Estimates, from a fitted model

As a reference point, La3Bi5O12 (lanthanum bismuth oxide) has an ML-estimated shear modulus of 37.2 GPa.